# Machine-learning estimates for possibly hypothetical materials (not calculations)

Within ML-HSE06+SOC, the junction between AlGaSb (Al fraction 0.1875) and InAlSb (In fraction 0.875), pseudomorphic on In0.9375Ga0.0625Sb(001) (remark: this method failed a lab check) is found to have a VBO (Al0.1875Ga0.8125Sb − In0.875Al0.125Sb) of 0.21 eV.
Within ML-r2SCAN, orthorhombic Zr2TaB12Ir3 (Pmc2_1) is found to have a bulk elastic modulus of 274 GPa.
Within ML-r2SCAN, the (12-1) facet of monoclinic AlMg2Sr2LiP4 (P2_1/m) is found to have an ionization potential (IP) of 3.93 eV.
Within ML-r2SCAN, hexagonal HgSnZnTi6B (P6_3/mmc) is found to have a bulk elastic modulus of 119 GPa.
triclinic ZnAg2CaF8 (P-1) was studied in ML-r2SCAN, where its predicted VBM–CBM gap equals 1.00 eV.
The (10-1) surface of C14H14N2O (P-1) was studied in ML-r2SCAN+D4, where its ionization potential (IP) equals 5.12 eV.
a film of CaCN2(01-12) on AgScO2(01-12) was studied in ML-r2SCAN+rVV10 with HSE06 band edges, where its VBO (CaCN2 − AgScO2) equals 0.06 eV.
Within ML-PBEsol, Sr2MnOS3 (P-1) is found to have a shear modulus μ of 23.9 GPa.
Within ML-r2SCAN, the (0001) facet of hexagonal Os3Y (P6_3/mmc) is found to have a work function of 2.67 eV.
Within ML-r2SCAN, trigonal Zn2Au6Mg (P-3m1) is found to have a predicted VBM–CBM gap of 0.00 eV.
Within ML-HSE06, Br vacancy in SmBi2O4Br (P4/mmm) (remark: further charges may be stable; 4f levels left out) is found to have a (+/0) thermodynamic transition level above the valence band edge of 2.28 eV.
Within ML-r2SCAN+rVV10 with HSE06 band edges, a film of FePt(001) on AgGaS2(110) (remark: this method failed a lab check) is found to have an n-SBH of 0.57 eV.